Q: What does ML-r²SCAN shifted to the HSE06 gap give for CrCo$_{3}$Mg$_{2}$S$_{8}$ (R$\bar{3}$m, rhombohedral)?
A: The birefringence Δn at long wavelengths is 0.056.

Task: estimate the ML-r²SCAN+U result for NiNb4TiO12 (P1).
Answer: separation between the lowest conduction band and the next one of the same spin 0.07 eV

Q: What does ML-r²SCAN+rVV10 shifted to the HSE06 gap give for Y$_{3}$BaRbSiN$_{2}$O$_{5}$ (R3, rhombohedral)?
A: The refractive index at a wavelength of 589 nm is 2.08.

Task: estimate the ML-r²SCAN shifted to the HSE06 gap result for double perovskite InCs$_{2}$NaF$_{6}$.
Answer: direct optical absorption coefficient α at λ = 589 nm 0.0 per μm

Task: estimate the ML-r²SCAN+rVV10 and r²SCAN result for Li2Ca5Ag3P5 (P63/mmc).
Answer: frequency of the most intense IR-active phonon 304 cm^-1

Q: What does ML-DFT (r2SCAN) give for Y$_{2}$AsSe (I4$_{1}$/amd, tetragonal)?
A: The Im ε$_{inter}$ at ħω = 2 eV is 1.15.

Task: estimate the ML-hybrid DFT (HSE06) result for Si replacing Ga (Si$_\text{Ga}$) in Lu$_{3}$Ga$_{5}$O$_{12}$ (lutetium gallium garnet) (Ia$\bar{3}$d, cubic) (remark: further charges may be stable).
Answer: (0/+1) level's depth below the conduction band minimum 0.00 eV

Q: What does ML-DFT (r2SCAN) give for Cr9Y2O13 (P2/m)?
A: The max. atomic moment is 2.83 Bohr magnetons.

Q: What does ML-DFT (r2SCAN) give for In$_{3}$Zn$_{2}$Y$_{3}$ (P$\bar{6}$2m, hexagonal)?
A: The quasi-static Q$_{LSPR}$ (−ε$_{1}$/ε$_{2}$) at 633 nm is 0.13.

Q: What does ML-r²SCAN+U give for SnMnLiO$_{4}$ (Imma, orthorhombic)?
A: The magnetisation μ$_{0M}$ is 0.005 T.

Q: What does ML-DFT (r2SCAN) give for BaLa2ZrO6 (R3)?
A: The estimated change in band gap per unit volumetric strain is -2.11 eV.

Task: estimate the ML-r²SCAN+rVV10 result for HgReO4 (P21/c).
Answer: T$_{Debye}$ 164 K